Approximate values from a learned model (not simulated directly).

| crystal | space group | case | method | remark | result |
|---|---|---|---|---|---|
| amorphous Er0.6Sc0.4O1.5 on SiGe3 | - | - | ML-r²SCAN with hybrid band edges | a learned potential made the glass; this method failed a lab check; 4f levels left out | electron barrier 2.41 eV |
| KLi₆TaO₆ | R3̄m, rhombohedral | - | ML-r²SCAN+rVV10 | - | shear modulus 65 GPa |
| Cs₂Sb₃ | Fmmm, orthorhombic | - | ML-DD-r²SCANH with spin-orbit coupling | - | predicted band gap 1.05 eV |
| P63/mmc Be(0001) on R3m GeTe(11-20) | - | - | ML-r²SCAN+rVV10 with HSE06 band edges | this method failed a lab check | electron barrier 0.57 eV |
| Cs₃Y₂I₉ | R3̄m, rhombohedral | - | ML-r²SCAN+rVV10 | - | hole mass 1.21 m_e |
| GeSn (Sn fraction 0.03125)–SiGe (Ge fraction 0.40625) heterointerface on a (110) Si₀.₂₈₁₂₅Ge₀.₇₁₈₇₅ substrate | - | - | ML-HSE06+SOC | this method failed a lab check | hole barrier from the first layer into the second 0.58 eV |
| Y2Pt3Al5 | Ibam | (130) surface | ML-r²SCAN | - | surface energy 1.53 J/m² |
| Ba₂CaCdAl₂F₁₄ | P1̄, triclinic | - | ML-r²SCAN | - | static dielectric constant 8.9 |
| Bi₂WO₆ | P2₁/c, monoclinic | Wᵢ | ML-HSE06 | further charges may be stable | transition level above valence band (+1/0) 3.35 eV |
| amorphous SiO₂/HfO₂ interface modified by an oxide layer of 75 at.% Al and 25 at.% Nd on a cation basis | - | - | ML-r²SCAN | a learned potential made the glass; this method failed a lab check; the HfO2 is largely crystalline | threshold shift -0.125 V |
| Cu3In2Ge | P6/mmm | - | ML-r²SCAN | - | shear modulus 32.1 GPa |
| (130)-oriented SrAg₃Au surface | Cmcm, orthorhombic | - | ML-r²SCAN | - | surface energy 0.71 J/m² |
| TmRhZrRuTe₂ | R3m, rhombohedral | neutral V_Zr, Zr-rich growth conditions | ML-r²SCAN | - | formation energy 3.73 eV |
| AlSnTe | Pbca, orthorhombic | - | ML-HSE06 | - | predicted band gap 1.04 eV |
| GeTe(111) [Fm3̄m] contacted by CoSi(111) [P2₁3] | - | - | ML-r²SCAN+rVV10 with HSE06 band edges | this method failed a lab check | electron barrier 0.31 eV |
| glassy Ge₂₃Sb₂₄Si₄₀Te₁₃ | - | - | ML-r²SCAN+D3 | a learned potential made the glass | formation energy 0.00 eV/atom |
| SiGe (Ge fraction 0.28125)–SiGe (Ge fraction 0.71875) heterointerface on a (001) Ge substrate | - | - | ML-HSE06+SOC | this method failed a lab check | electron barrier from the first layer into the second 0.43 eV |
| La₄YTe₅ | I4/m, tetragonal | - | ML-r²SCAN+rVV10 | - | plasma frequency 4.51 eV |
| β-(In₀.₁₂₅Ga₀.₈₇₅)₂O₃–β-AlIn₀.₂₅Ga₀.₇₅O₃ heterointerface on a (2̄01) β-Ga₂O₃ substrate | - | - | an ML model of a dielectric-dependent hybrid+SOC | this method failed a lab check | hole barrier from the first layer into the second 0.20 eV |
| (112̄)-oriented CoTiF₆ surface | C2/m, monoclinic | from the bulk band edges | ML-HSE06 | - | ionization potential 8.60 eV |
| Sc₂Fe₉Au₃ | Pm3̄n, cubic | - | ML-r²SCAN | - | plasma frequency 3.50 eV |
| Al8Te3Os3O2 | P-1 | - | ML-HSE06 | - | electronic permittivity 10.5 |
| glassy Ge₁₇Sb₁₄Se₆₉ | - | - | an ML model of a learned potential | - | density 4.42 g/cm³ |
| film of Tl(0001) on BaSO₄(100) | - | - | ML-r²SCAN+rVV10 with HSE06 band edges | - | electron barrier 2.78 eV |
| Sr₃Ga₃Ge₂TaO₁₄ | P321, trigonal | evaluated at temperature T = 300 K | ML-r²SCAN | - | isotopically pure lattice thermal conductivity 1.78 W/(m K) |
| ZnGa₂Te₄(001) [I4̄]/SrTiO₃(110) [Pm3̄m] heterostructure | - | - | ML-r²SCAN+rVV10 with HSE06 band edges | - | valence offset (film less substrate) 2.65 eV |
| Hg4Ti2O7F2 | P21/c | Li on Hg's site | ML-r²SCAN with HSE06 band edges | further charges may be stable | transition level above valence band (0/-1) 0.75 eV |
| glassy TiMgOxNy (Ti:Mg = 65:35, O:N = 70:30) | - | - | ML-r²SCAN+rVV10 | a learned potential made the glass | formation energy -2.66 eV/atom |
| BaSr₂Y₂Ni₂PtO₁₀ | Cm, monoclinic | - | ML-r²SCAN+U+rVV10 | - | bulk modulus 135 GPa |
| Cr₃Ge/c-BN(001) interface | - | - | ML-r²SCAN with HSE06 band edges | this method failed a lab check | electron barrier 3.27 eV |
| (112̄1)-oriented Hf₆FeAg₁₄Te₂₃ surface | P6̄2m, hexagonal | - | ML-r²SCAN+rVV10 | - | work function 5.09 eV |
| glassy Ge₆S₂₁Si₁₅Te₅₈ | - | - | ML-r²SCAN with HSE06's shift | a learned potential made the glass; this method failed a lab check | predicted Tauc gap 0.76 eV |